{"compound": "C13H6HgN4OS2", "space_group": "C2/c", "system": "S migration by the interstitial mechanism, charge: 2, path: the easiest", "method": "ML-r2SCAN+rVV10 on a learned potential's paths", "activation energy for migration [eV]": 0.67}